Surrogate-model predictions for known or invented materials (not simulated directly).

CrNi₆Ga (space group P4/mmm)
functional: ML-r2SCAN meta-GGA
compression modulus: 201 GPa

Co₂CuNi₃Ge₄ (space group P4)
functional: ML-r2SCAN meta-GGA
compression modulus: 169 GPa

NaAlOS (space group Pmc2₁)
functional: ML-r2SCAN meta-GGA
compression modulus: 56 GPa

Sr₉Bi₂Te₆ (space group P1̄)
functional: ML-r²SCAN+rVV10
compression modulus: 31.1 GPa

Sr₃Ca₅Mn₈O₂₄ (space group Pmc2₁)
functional: ML-r²SCAN+U
compression modulus: 185 GPa

Sb(BO₃)(SO₃) (space group P31c)
functional: ML-r²SCAN+rVV10
compression modulus: 44.3 GPa

C₂₀H₁₄OS (space group P2₁/m)
functional: ML-r²SCAN+rVV10
compression modulus: 12.3 GPa

K3SrCu2Pd3S15 (space group R3m)
functional: ML-r2SCAN meta-GGA
compression modulus: 32.0 GPa

HfGeSn₆Te₁₂ (space group P3m1)
functional: ML-r²SCAN+rVV10
compression modulus: 27.8 GPa

ScZr₂Zn (space group P4mm)
functional: ML-DFT (PBEsol)
compression modulus: 87 GPa

Ni₄Rh₂Cu₃ (space group C2/m)
functional: ML-r2SCAN meta-GGA
compression modulus: 202 GPa

CaAl₄CdTe₄S₆ (space group P1̄)
functional: ML-r2SCAN meta-GGA
compression modulus: 24.7 GPa